Sc6Fe3Ni6RuAu2 [C2/m], (100) surface | ML-r2SCAN | surface energy: 1.83 J/m^2
cubic Rb₂KCrF₆ [#225], calculated at 300 K | ML-r2SCAN+U | monoisotopic lattice thermal conductivity: 1.20 W/(m·K)
monoclinic Li₄FeAg₅F₁₈ [#9] | ML-r2SCAN | electron band mass: 9.3 m_e
amorphous Si43As22Se35 | ML-r2SCAN+rVV10 (remark: a learned potential made the glass) | formation energy relative to the pure elements: -0.14 eV/atom
half-Heusler TaRuSb, Sn_Sb | ML-r2SCAN with HSE06 band edges (remark: further charges may be stable) | (0/+) defect level above the top of the valence band: 0.06 eV
strontium sulfide (100) (Fm3̄m)/Cu₃Au(111) (Pm3̄m) interface, fit 4 | ML-r2SCAN+rVV10 (remark: this method failed a lab check) | ideal work of separation: 1.02 J/m^2
Sr₃Hf/a-ZrO₂ interface | ML-r2SCAN (remark: a learned potential made the glass) | unrelaxed Wad: 3.29 J/m^2
Fm-3m RbBr(110) on F-43m SiC(110) | ML-r2SCAN+rVV10 with HSE06 band edges | valence band offset (RbBr relative to SiC): -2.01 eV